These calculated values have been blurred a little, so none is exact

approximate HSE06 run on baddeleyite-type HfO2, nearest-neighbour configuration of the Sr_Hf substitutional defect and a single Ba atom replacing Hf (remark: the host may rearrange around Ba_Hf–Sr_Hf(0); the host may rearrange around Ba_Hf(0); the host may rearrange around Sr_Hf(0)) finished: neutral-state association energy = 2.36 eV